These calculated values have been blurred a little, so none is exact.

Approximate HSE06 predicts the shift of the band offsets (Si0.5Ge0.5 less Si) for a substitutional Sn impurity (Ge or Si site) at the Si0.5Ge0.5-on-Si(001) interface (1.69×10¹⁴ cm⁻²) (remark: the alloy is an ordered stand-in) to be 0.0 eV.
We consider antimony substituted for arsenic or phosphorus at the interface between In0.5Al0.5As and the InP(001) substrate (1.43×10¹⁴ cm⁻²), for which the approximate r2SCAN shift of the band offsets (In0.5Al0.5As less InP) is -0.01 eV.
Here the shift of the band offsets (Al0.25Ga0.75N less GaN) for indium substituted for aluminum or gallium at the interface between Al0.25Ga0.75N and the GaN(0001) substrate (0.71×10¹⁴ cm⁻²) is given by approximate r2SCAN as about -0.04 eV.
As for iron substituted for aluminum or indium at the interface between In0.5Al0.5As and the InP(001) substrate (1.43×10¹⁴ cm⁻²), the shift of the band offsets (In0.5Al0.5As less InP) with approximate HSE06 comes out at 0.0 eV.
Density functional theory with approximate r2SCAN puts the shift of the band offsets (Al0.5Ga0.5As less GaAs) for indium substituted for aluminum or gallium at the interface between Al0.5Ga0.5As and the GaAs(001) substrate (1.56×10¹⁴ cm⁻²) at about 0.0 eV.
Note on a substitutional Pb impurity (Ge or Si site) at the Si0.5Ge0.5-on-Si(110) interface (1.19×10¹⁴ cm⁻²) (remark: the alloy is an ordered stand-in): shift of the band offsets (Si0.5Ge0.5 less Si) with approximate r2SCAN is -0.02 eV.
What does approximate HSE06 give for the shift of the band offsets (In0.5Al0.5As less InP) of Ga in place of Al or In at the interface of In0.5Al0.5As on InP(001) (1.43×10¹⁴ per cm²)? about -0.01 eV.
Applied to boron substituted for aluminum or gallium at the interface between AlN and the GaN(0001) substrate (0.71×10¹⁴ cm⁻²), approximate r2SCAN gives the shift of the band offsets (AlN less GaN) as 0.02 eV.
For substitutional Pb on the Ge site at the GaAs/Ge(001) interface (1.55×10¹⁴ cm⁻²), the shift of the band offsets (GaAs less Ge) expected from approximate HSE06 is 0.08 eV.
Property: shift of the band offsets (In0.5Al0.5As less InP); system: bismuth substituted for arsenic or phosphorus at the interface between In0.5Al0.5As and the InP(001) substrate (0.72×10¹⁴ cm⁻²); approximate r2SCAN value: 0.00 eV.
Density functional theory with approximate r2SCAN puts the shift of the band offsets (Ge less Si) for C in place of Ge or Si at the interface of Ge on Si(001) (1.69×10¹⁴ per cm²) at 0.0 eV.
Applied to Sc in place of Al, Ga or In at the interface of In0.5Al0.5As on In0.5Ga0.5As(001) (1.44×10¹⁴ per cm²), approximate r2SCAN gives the shift of the band offsets (In0.5Al0.5As less In0.5Ga0.5As) as 0.0 eV.
Note that the approximate r2SCAN shift of the band offsets (In0.5Al0.5P less In0.5Ga0.5P) for B replacing Al, Ga or In at the interface of In0.5Al0.5P grown on (001) In0.5Ga0.5P (0.78×10¹⁴ cm⁻²) is about 0.02 eV.
